Properties predicted by machine learning for materials that may not exist.

* LaMgScIn2O8 (space group P21/m): ML-r2SCAN largest phonon band gap 22 1/cm
* rhombohedral CeCAl4Ge2 (space group R-3m): ML-r2SCAN DOS at EF with SOC 0.296 per eV per atom
* rhombohedral Ca2Pt3Sn (space group R-3m): ML-r2SCAN mean imaginary dielectric constant ε₂ due to interband transitions at wavelengths of 800 to 2500 nm 40.8
* rhombohedral MgMnF6 (space group R-3): ML-r2SCAN+U ab-plane effective electron mass 7.9 mₑ